Machine-learning estimates for possibly hypothetical materials

We ran ML-r²SCAN+rVV10 on a (101) slab of SiC₆P₂H₁₈F₄ [P2₁/c, No. 14] and found that its ionization potential is 6.52 eV. When the (310) surface of Ba4SrCa4MgO10 [I4/m] is calculated with ML-r²SCAN+rVV10, the ionization potential is 3.49 eV.